Rough figures, taken from calculations and perturbed at random

Crystal  Symmetry  Case  Functional  Remark  Result
h-BN  P63/mmc  1NN complex of one O atom in place of a host N atom with O occupying one N site  approximate HSE06  the host may rearrange around O_N–O_N(-2)  -1/-2 level relative to the VBM 5.23 eV
quartz (SiO2)  P3221  extra, interstitial Cu atom  approximate HSE06  the host may rearrange around Cu_i(-1)  ε(+1/-1) referenced to the valence band edge 6.27 eV
wurtzite AlN  -  1NN complex of the Zr-on-Al substitution with Mg at a site normally held by Al  approximate HSE06  at or just beyond a band edge in HSE06  energy of the -1/-2 transition above the valence band top 5.54 eV
hexagonal GaN  -  first-neighbour pair formed by the Ca_Ga substitutional defect and Ge at a site normally held by Ga  approximate HSE06  -  transition level above valence band (+1/0) 0.05 eV
α-Al2O3  -  Hf on Al's site next to Mg on Al's site  approximate HSE06  -  location of ε(0/-1) above the valence band edge 7.62 eV
zinc-blende ZnSe  -  vacancy of Zn next to a vacancy of Zn  approximate HSE06  v_Zn–v_Zn(0) can rearrange into a lower defect; the host may rearrange around v_Zn–v_Zn(0); v_Zn–v_Zn can rearrange into a lower defect  position of the 0/-2 level above the VBM 0.75 eV
hexagonal La2O3  -  nearest-neighbour configuration of one N atom in place of a host O atom and F occupying one O site  approximate HSE06  F_O–N_O(+2) has rearranged away from the named sites; the host may rearrange around F_O–N_O(+2); F_O–N_O(+1) is lower with its parts further apart  (+2/+1) level measured from the valence band maximum 2.1 eV
o-HfO2  Pca21  La occupying one Hf site adjacent to the Ta-on-Hf substitution  approximate HSE06  -  location of ε(+1/0) above the valence band edge 0.66 eV
cubic BAs  F-43m  As_B-As_B complex  approximate HSE06  at or just beyond a band edge in HSE06  energy of the 0/-1 transition above the valence band top 1.76 eV
InGaZnO4  P2/m  substitutional N on the O sublattice, an ordered alloy  approximate HSE06  -  transition level for 0/-1 relative to the VBM 2.19 eV
monoclinic ZrO2  -  F substituting for O  approximate HSE06  -  +1/0 level, VBM-referenced 4.71 eV
orthorhombic Si2N2O  -  phosphorus on the silicon site paired with phosphorus replacing a silicon atom  approximate HSE06  some electrons of P_Si–P_Si(-4) may be the host's own; P_Si–P_Si(-4) may not be converged  position of the -2/-4 level above the VBM 6.62 eV
bulk 2H-WSe2  -  titanium on the tungsten site  approximate HSE06  -  0/-1 ionization level above the VBM 0.2 eV
HfZrO4  Pc  tungsten atom occupying a hafnium site next to yttrium replacing a hafnium atom, an ordered alloy  approximate HSE06  some electrons of W_Hf–Y_Hf(-4) may be the host's own; some electrons of W_Hf–Y_Hf(-5) may be the host's own; W_Hf–Y_Hf(-5) may not be converged  transition level above valence band (-4/-5) 5.91 eV
rutile GeO2  -  As_Ge-N_O complex  approximate HSE06  As_Ge–N_O(+4) has rearranged away from the named sites; As_Ge–N_O(+4) may not be converged  ε(+4/+1) referenced to the valence band edge -0.11 eV
4H-SiC  -  Cl_C substitutional defect immediately neighbouring a single O interstitial  approximate HSE06  -  transition level above valence band (+1/0) 2.7 eV
rhombohedral LaAlO3  -  one N atom in place of a host O atom adjacent to the Al monovacancy  approximate HSE06  -  transition level above valence band (-3/-4) 2.91 eV
diamond cubic Si  Fd-3m  Al_Si-Sn_Si pair  approximate HSE06  Al_Si–Sn_Si(0) may not be converged  0/-1 thermodynamic level (from VBM) 0.61 eV
2H-MoS2  P63/mmc  Cl on S's site next to Re on Mo's site  approximate HSE06  -  thermodynamic charge transition level (+1/0) from the valence band 0.85 eV
bixbyite Y2O3  -  F_O-Si_Y pair  approximate HSE06  -  +3/+2 charge-state transition energy above the VBM 0.7 eV
MgO  Fm-3m  Al substituting for Mg with B occupying one Mg site as its nearest neighbour  approximate HSE06  Al_Mg–B_Mg can rearrange into a lower defect  +2/+1 level, VBM-referenced 5.69 eV
zinc-blende ZnTe  -  Cl substituting for Te  approximate HSE06  the host may rearrange around Cl_Te(-1)  +1/-1 charge-state transition energy above the VBM 1.25 eV
β-Si3N4  -  nearest-neighbor pair of C at a Si site and an Al atom occupying a Si site  approximate HSE06  -  thermodynamic -2/-3 level above the valence band 4.45 eV
B3 AlAs  -  vacancy of As next to interstitial H  approximate HSE06  -  ε(0/-1) referenced to the valence band edge 2.16 eV